Approximate values from a learned model for possibly hypothetical materials

We ran ML-r²SCAN on C15H18N2O2(011) surface in P1, no. 1 and found that its ionization energy is 5.35 eV.

We ran ML-r²SCAN on Ca2Nd4Hf6Mg3Ni45 in P4/mmm and found that its shear modulus is 70 GPa.

When B4 Nb3 in Immm, no. 71 is calculated with ML-r²SCAN, the room-temperature resistivity is 9.8 μΩ-cm.

We ran ML-r2SCAN+rVV10 and HSE06 on C8H15ClFNO4 in P-1, no. 2 and found that its static k value is 3.71.

When Ag1 Cd2 Ga1 Se4(110) surface in I-42m, no. 121 (from the bulk band edges) is calculated with ML-HSE06, the ionization energy is 6.19 eV.

When Ga1 Mo3 Si5 in C2, no. 5 is calculated with ML-r²SCAN, the predicted band-gap energy is 0.00 eV.

We ran ML-r²SCAN on Cu2 O6 Sc1 V1 in C2/m, no. 12 and found that its electron band mass is 4.6 m_e.

We ran ML-r2SCAN+rVV10 on a-H18Si15W67 (density 2.106 g/cm³) (remark: a learned potential made the glass) and found that its Young's modulus is 218 GPa.

When a-Ge0.95La0.05O1.975 is calculated with ML-r²SCAN (remark: a learned potential made the glass), the formation energy E_f is -2.16 eV/atom.

We ran ML-r2SCAN+U on Co1 Cr1 Mg1 O4 in Imma, no. 74 and found that its formation energy from the elements is -2.20 eV/atom.

We ran ML-r2SCAN+rVV10 on CaScAs in P4/nmm and found that its plasma energy is 2.04 eV.

We ran ML-r2SCAN+rVV10 on Bi2 Fr1 K2 O12 Ta3 in P21/m, no. 11 and found that its bulk modulus B is 64 GPa.